Machine-learning estimates.

Within ML-r2SCAN, LiZrNbN3 (Cmcm, orthorhombic) is found to have an energy of formation of -1.39 eV/atom.